Estimated by a model fitted to DFT

## cubic dititanium carbide (111)/orthorhombic barium iodide (001)
estimated r2SCAN+rVV10 results
remark: this method failed a lab check: work of separation
W<sub>sep</sub>: 1.12 J/m^2

## face-centered cubic thorium(111)/body-centered cubic lithium(111)
estimated r2SCAN+rVV10 results
W<sub>sep</sub>: 1.22 J/m^2

## calcium(001) coating on Al-terminated Ti<sub>2</sub>AlC(0001)
estimated r2SCAN+rVV10 results
remark: this method has passed no lab check, and failed one on pairs that react
W<sub>sep</sub>: 1.51 J/m^2

## orthorhombic SrSn(010)/tetragonal PdHg(101)
estimated r2SCAN+rVV10 results
W<sub>sep</sub>: 1.32 J/m^2

## cubic HfW<sub>2</sub>(110)/CsCl-type ErMg(110)
estimated r2SCAN+rVV10 results
W<sub>sep</sub>: 3.74 J/m^2

## cubic titanium nitride (100)/orthorhombic Pb<sub>2</sub>OClF(111)
estimated r2SCAN+rVV10 results
remark: this method failed a lab check: work of separation
W<sub>sep</sub>: 0.88 J/m^2

## tetragonal tin(110)/orthorhombic platinum silicide (011)
estimated r2SCAN+rVV10 results
W<sub>sep</sub>: 1.52 J/m^2

## Be(0001) on Cu2O(111) (cuprite structure)
estimated r2SCAN+rVV10 results
remark: this method failed a lab check: a work of adhesion's change between two substrates
W<sub>sep</sub>: 2.95 J/m^2

## I4/mmm MoSi2(001) on R3c ZnSnO3(11-20)
estimated r2SCAN+rVV10 results
remark: this method failed a lab check: work of separation
W<sub>sep</sub>: 2.76 J/m^2

## orthorhombic gadolinium scandate (100)/cubic silver chloride (100)
estimated r2SCAN+rVV10 results
W<sub>sep</sub>: 0.99 J/m^2

## D019 trititanium aluminide (0001)/hexagonal beryllium(0001)
estimated r2SCAN+rVV10 results
W<sub>sep</sub>: 3.79 J/m^2

## cubic YMg(110)/tetragonal chromium dioxide (100)
estimated r2SCAN+rVV10 results
W<sub>sep</sub>: 4.13 J/m^2

## L12 PaIr<sub>3</sub>(110)/cubic Co<sub>2</sub>MnGa(110)
estimated r2SCAN+rVV10 results
W<sub>sep</sub>: 4.87 J/m^2

## hexagonal chromium aluminum carbide (0001)/hexagonal strontium(0001)
estimated r2SCAN+rVV10 results
W<sub>sep</sub>: 2.2 J/m^2

## B2 TbZn(100)/cubic potassium chloride (100)
estimated r2SCAN+rVV10 results
remark: this method failed a lab check: work of separation
W<sub>sep</sub>: 0.34 J/m^2

## Pm-3m AuZn(100) on Pm-3m Ti3InN(100)
estimated r2SCAN+rVV10 results
W<sub>sep</sub>: 2.74 J/m^2

## H-phase Ti<sub>2</sub>AlN(0001)/cubic YPt<sub>3</sub>(111)
estimated r2SCAN+rVV10 results
W<sub>sep</sub>: 5.31 J/m^2

## Cmcm TlI(010) on R-3c AlF3(01-12)
estimated r2SCAN+rVV10 results
W<sub>sep</sub>: 0.24 J/m^2

## orthorhombic molybdenum diphosphide (111)/B1 holmium monosulfide (100)
estimated r2SCAN+rVV10 results
W<sub>sep</sub>: 1.62 J/m^2

## orthorhombic Pd<sub>3</sub>B(001)/tetragonal silver tetrafluoroaurate (110)
estimated r2SCAN+rVV10 results
remark: this method failed a lab check: work of separation
W<sub>sep</sub>: 1.23 J/m^2

## P-6m2 NbN(10-10) on Im-3m Fe(100)
estimated r2SCAN+rVV10 results
W<sub>sep</sub>: 3.96 J/m^2

## tetragonal Zr<sub>3</sub>Te(110)/cubic LaMg(110)
estimated r2SCAN+rVV10 results
W<sub>sep</sub>: 2.41 J/m^2

## tetragonal FeNi(100)/orthorhombic Sr<sub>2</sub>SnS<sub>4</sub>(100)
estimated r2SCAN+rVV10 results
remark: this method failed a lab check: work of separation
W<sub>sep</sub>: 1.05 J/m^2

## trigonal IrGe<sub>4</sub>(10-11)/silicon carbide (100) (F-43m)
estimated r2SCAN+rVV10 results
remark: this method failed a lab check: work of separation
W<sub>sep</sub>: 3.93 J/m^2

## cubic Mo<sub>3</sub>Ga(110)/CrB-type nickel monoboride (110)
estimated r2SCAN+rVV10 results
W<sub>sep</sub>: 5.77 J/m^2

## MAX-phase Zr<sub>2</sub>InN(0001)/cubic SrTl(110)
estimated r2SCAN+rVV10 results
W<sub>sep</sub>: 2.26 J/m^2

## P63/mmc Ta4AlC3(0001) on F-43m GaP(110)
estimated r2SCAN+rVV10 results
remark: this method failed a lab check: work of separation
W<sub>sep</sub>: 3.04 J/m^2

## rhombohedral titanium(III) oxide (01-12)/hexagonal ruthenium(10-11)
estimated r2SCAN+rVV10 results
W<sub>sep</sub>: 3.31 J/m^2

## Cmcm CrB(111) on P42/mnm MoO2(100)
estimated r2SCAN+rVV10 results
W<sub>sep</sub>: 2.27 J/m^2

## orthorhombic barium bromide (001)/gallium selenide (0001) (P6<sub>3</sub>/mmc)
estimated r2SCAN+rVV10 results
W<sub>sep</sub>: 0.24 J/m^2

## delafossite PtCoO<sub>2</sub>(0001)/trigonal MgBe<sub>2</sub>N<sub>2</sub>(10-11)
estimated r2SCAN+rVV10 results
remark: this method failed a lab check: work of separation
W<sub>sep</sub>: 3.09 J/m^2

## orthorhombic YGe(001)/hexagonal beryllium oxide (10-10)
estimated r2SCAN+rVV10 results
remark: this method failed a lab check: work of separation
W<sub>sep</sub>: 0.94 J/m^2